crystal & symmetry & method & result \\
\hline
WCo2Mg2O8 & C2/m & ML-r2SCAN & C66 51.1 GPa \\
Ag2Ca3Si3 & P4/ncc & ML-r2SCAN & Re(ε) at 633 nm 3.7 \\
PdIr3Ti4 & Pm & ML-r2SCAN & predicted E_gap with SO coupling 0.00 eV \\
PtNiGa3Zn3Hf24 & Amm2 & ML-r2SCAN & reflectance at 550 nm 56.0 % \\